Output of a DFT surrogate for real and hypothetical materials.

- Re(0001) on YTaO4(−111) (M′-fergusonite structure): ML-r2SCAN+rVV10 with HSE06 band edges Schottky barrier to the conduction band 1.81 eV
- Al(001) on LaAlO3(10−14) (rhombohedral perovskite structure): ML-r2SCAN+rVV10 with HSE06 band edges Schottky barrier to the conduction band 1.03 eV
- Pt(111)–MgO(001) (rock salt type) interface: ML-r2SCAN+rVV10 with HSE06 band edges Schottky barrier to the conduction band 4.45 eV
- Al(111)–WO3(010) (monoclinic tungsten trioxide type) interface: ML-r2SCAN+rVV10 with HSE06 band edges Schottky barrier to the conduction band -0.11 eV